Surrogate-model predictions

Compound  Symmetry  Case  Theory  Result
wurtzite AlN  P63mc  one Sn atom in place of a host Al atom in the first coordination shell of Ta substituting for Al  ML-predicted HSE06  binding energy (positive if they attract) (between neutral defects) 1.58 eV
monoclinic HfO2  P21/c  V_O-Cu_i pair  estimated HSE06  charge-conserving binding energy for v_O(-2) + Cu_i(-1) → v_O–Cu_i(-3) 1.47 eV
3C-SiC  -  substitutional In on the C sublattice beside Au substituting for C  surrogate HSE06  binding energy of the pair in charge state -2 0.62 eV
α-Al2O3  -  Sr on Al's site next to interstitial O  ML-estimated HSE06  energy gain upon Sr_Al(+1) + O_i(+1) → Sr_Al–O_i(+2) 0.99 eV
silicon  -  C at an interstitial site immediately neighbouring one Na atom in an interstitial position  ML-HSE06  binding energy evaluated at the conduction band's bottom 1.12 eV